Within ML-r²SCAN with HSE06 band edges, the InAs(110)/LaRh2 interface (remark: this method failed a lab check) is found to have a Schottky barrier Φn of -0.5 eV.

silver dicyanamide (space group P3121) was studied in ML-r²SCAN+rVV10, where its shear modulus equals 8 GPa.

Within ML-r2SCAN meta-GGA, the (021) facet of Ti8CS4O (space group C2) is found to have an E_vac − EF of 3.5 eV.

The (100) facet of Al4GdCa (space group F-43m) was studied in ML-r2SCAN meta-GGA, where its surface formation energy equals 1.2 J m-2.

Within ML-r2SCAN meta-GGA, Ga3Au6La2 (space group R-3c) is found to have an estimated band gap of 0.0 eV.

Pm-3m BaMoO3(111) grown on I4/mmm SrO2(001) was studied in ML-r²SCAN+rVV10 (remark: this method failed a lab check), where its ideal work of separation equals 4.6 J m-2.

KSe2Cl11 (space group P-1) was studied in ML-r²SCAN+rVV10, where its estimated band gap equals 2.2 eV.

the Pm-3n V3Ge(111)/F-43m SiGe(110) interface was studied in ML-r²SCAN+rVV10 with HSE06 band edges (remark: this method failed a lab check), where its Schottky barrier Φn equals 0.7 eV.